Machine-learning estimates, not calculations

trigonal Sc2C(01-11) on top of tetragonal TiSb2(101)
functional: ML-r²SCAN+rVV10
work of separation: 1.94 J/m²

cubic CoSi2(110) on top of tetragonal CuInS2(110)
functional: ML-r²SCAN+rVV10
remark: this method failed a lab check: work of separation
work of separation: 1.7 J/m²

tetragonal CoSn2(101) on top of tetragonal Hf2Ge(101)
functional: ML-r²SCAN+rVV10
work of separation: 3.02 J/m²

C40 TaGe2(0001) on top of tetragonal AuI(001)
functional: ML-r²SCAN+rVV10
remark: this method failed a lab check: work of separation
work of separation: 0.71 J/m²

P42/mnm RuO2(110) on Fm-3m HfO2(111)
functional: ML-r²SCAN+rVV10
remark: this method failed a lab check: work of separation
work of separation: 1.45 J/m²

hexagonal LiPd(10-11) on top of hexagonal Ti(10-11)
functional: ML-r²SCAN+rVV10
work of separation: 3.3 J/m²

orthorhombic InS(101) on top of orthorhombic Bi2S3(100)
functional: ML-r²SCAN+rVV10
work of separation: 0.35 J/m²

hexagonal Dy(0001) on top of hexagonal Hf5Si3(10-10)
functional: ML-r²SCAN+rVV10
work of separation: 3.03 J/m²

hexagonal LaCu2(0001) on top of hexagonal Zr5Al3C(0001)
functional: ML-r²SCAN+rVV10
work of separation: 3.12 J/m²

cubic MgPd(110) on top of cubic Li3Sb(110)
functional: ML-r²SCAN+rVV10
remark: this method failed a lab check: work of separation
work of separation: 1.57 J/m²

tetragonal NbPd3(112) on top of rhombohedral CrBr3(0001)
functional: ML-r²SCAN+rVV10
remark: this method failed a lab check: work of separation
work of separation: 0.58 J/m²

cubic NbO(100) on top of cubic NdSe(100)
functional: ML-r²SCAN+rVV10
work of separation: 2.37 J/m²

P63/mmc Zr(10-11) on Fm-3m TiN(100)
functional: ML-r²SCAN+rVV10
work of separation: 3.47 J/m²

Fd-3m ScNi2(100) on Im-3m Nb(100)
functional: ML-r²SCAN+rVV10
work of separation: 4.5 J/m²

tetragonal Zr3Te(100) on top of zinc-blende BeTe(100)
functional: ML-r²SCAN+rVV10
remark: this method failed a lab check: work of separation
work of separation: 2 J/m²

fcc Rh(100) on top of tetragonal Hf2Ge(101)
functional: ML-r²SCAN+rVV10
work of separation: 5.27 J/m²